Machine-learning estimates for possibly hypothetical materials (not simulated directly)

Crystal	Symmetry	Functional	Result
Na₆SrTe₄W₃O₂₂	Cc	ML-DFT-HSE06	estimated least direct gap with spin-orbit coupling 3.81 eV
La₂Sc₂Te₃S₄	C2/m	ML-r2SCAN + SOC	conduction spin splitting coefficient α 0.0000 eV Å
Ti₄Au₂C₃	P3̄m1	ML-DFT-r2SCAN	interband ε2 (0.75 eV) 50.3
As₄ON₆	Pc	ML-r2SCAN + SOC	r2SCAN gap with the coupling 2.82 eV